Estimates, from a fitted model

Each compound, then its ML-estimated Poisson's ratio σ
Si$_{0.05}$Nb$_{1.8}$Hf$_{0.2}$Al$_{20}$: 0.25
Cu3In: 0.36
Ti$_{2}$Sc$_{3}$Ta$_{2}$N$_{3}$: 0.26
Sr$_{1.8}$Ca$_{0.2}$TiO$_{4}$: 0.25
Pb0.8Pt2.528Co3.792W0.88: 0.32
LaTm$_{2}$NbO$_{7}$: 0.26
La0.2Sm2.8TaO7: 0.26
TbCdCu4: 0.31
Bi2Ag11Sb3Se16: 0.35
TaC0.392Si0.588: 0.27
SrSc2Al2O7: 0.26
Te0.7Se0.3: 0.26
KPdF$_{3}$: 0.35
GeCl$_{2}$O [C2/m]: 0.26
Zr$_{4}$HfO$_{4}$N: 0.27
AlAg$_{3}$F$_{6}$: 0.37